ML estimates for real and hypothetical materials:

ML-r2SCAN run on Rb-Pd-Ir compound Rb6PdIr2 [R-3m], (0001) facet finished: γ_surf = 0.09 J/m^2
ML-r2SCAN run on P solute in Cu at 900 K finished: free energy of solute segregation to grain boundaries = -0.83 eV
ML-HSE06 run on BaCaFe2Te8 [Pmn21], (230) surface, from the bulk band edges finished: valence band maximum below the vacuum level = 5.00 eV
ML-r²SCAN+rVV10 run on Ca2ZnN2(001) (I4/mmm) grown on Y2Ti2O7(110) (Fd-3m) (remark: this method failed a lab check) finished: work of separation (WoS) = 1.18 J/m^2
ML-r²SCAN+rVV10 run on melt-quenched amorphous La0.52Al0.35B0.13O0.4N0.74 (remark: a learned potential made the glass) finished: modulus of elasticity = 89 GPa
ML-r²SCAN and r²SCAN+rVV10 run on As2Hf3O11 [P42/n] finished: static εr = 16.2
ML-r²SCAN with HSE06 band edges run on YRh5 in contact with AlSb(110) (remark: this method failed a lab check) finished: n-type Schottky barrier height = 0.91 eV
ML-r²SCAN+rVV10 run on melt-quenched amorphous Al0.57Si0.43O1.27N0.3 (remark: a learned potential made the glass) finished: ΔE_form = -2.68 eV per atom